Learned estimates of DFT results for real and hypothetical materials

Compound & Space group & Method & Result \\
\hline
Hg2VO3 & P-1 & ML-r²SCAN & mh* 0.53 mₑ \\
LiSe2O6F2 & P21/c & ML-r²SCAN & mh* 11.4 mₑ \\
K3Sc3ZrS8 & Cm & ML-r2SCAN+rVV10 & mh* 0.77 mₑ \\
Ba6ZnCdO8 & Pnnm & ML-r2SCAN+U & mh* 1.97 mₑ \\
SnV4S8 & #216 & ML-r²SCAN & mh* 4.8 mₑ \\
SCaRhH6 & F-43m & ML-r²SCAN & mh* 2.83 mₑ \\
AgZn2GaTe4 & #121 & ML-r2SCAN+rVV10 & mh* 0.49 mₑ \\
CsH2SI & #51 & ML-r2SCAN+rVV10 & mh* 1.63 mₑ \\
Ba3NiIrSbO9 & #4 & ML-r2SCAN+U & mh* 11.3 mₑ \\
ZnICl & #148 & ML-r2SCAN+rVV10 & mh* 2.14 mₑ \\
C16H16N2O2S & #2 & ML-r²SCAN & mh* 10.1 mₑ \\
Al4GeC4 & #62 & ML-r2SCAN, averaged at 300 K, over all directions & average effective mass of holes 1.29 mₑ \\
BaNi2TeO6 & #146 & ML-r2SCAN+U & mh* 10.2 mₑ \\
BaAgInSe3 & #11 & ML-r2SCAN+rVV10 & mh* 0.92 mₑ \\
BaLiV2Cr2O8 & I41/amd & ML-r2SCAN+U & mh* 5.6 mₑ \\
Sr2O2(O2) & #194 & ML-r²SCAN & mh* 1.93 mₑ \\